Q: What does ML-r2SCAN give for Mn2Re21SbIr3Pd5 (P4/mmm, tetragonal)?
A: The Fermi-surface rms average of vF is 3.35 ×10⁵ m/s.

Q: What does ML-r2SCAN give for SrRu2Ag2 (I4/mmm)?
A: The Fermi-surface rms average of vF is 4.73 ×10⁵ m/s.

Q: What does ML-r2SCAN give for Ta10Ti6Nb5Zn6Pt6 (Pmm2, orthorhombic)?
A: The Fermi-surface rms average of vF is 2.68 ×10⁵ m/s.

Q: What does ML-r2SCAN give for Nb3Al8Co4Au3 (P4/mmm, tetragonal)?
A: The Fermi-surface rms average of vF is 4.05 ×10⁵ m/s.

Task: estimate the ML-r²SCAN+rVV10 result for Ba4AuGa (P4/mmm, tetragonal).
Answer: Fermi-surface rms average of vF 3.84 ×10⁵ m/s

Task: estimate the ML-r²SCAN+rVV10 result for Y5Sc10GaAs2Se15 (P63/mmc).
Answer: Fermi-surface rms average of vF 3.95 ×10⁵ m/s

Q: What does ML-r2SCAN give for Sc5HfN6 (C2/m, monoclinic)?
A: The Fermi-surface rms average of vF is 8.3 ×10⁵ m/s.

Task: estimate the ML-r2SCAN result for In3AlBi4 (P-43m, cubic).
Answer: Fermi-surface rms average of vF 5.77 ×10⁵ m/s